Learned estimates of DFT results for materials that may not exist.

Formula  Symmetry  Method  Result
monoclinic CuEuRbH4  P2_1/m  ML-r2SCAN meta-GGA  m_e* 0.8 m_e
Ba2Bi2O5(100) [P2_1/c]/As2Se3(010) [P2_1/c] interface  -  ML-r2SCAN+rVV10 with HSE06 band edges  valence-band edge of the film above that of the substrate -0.8 eV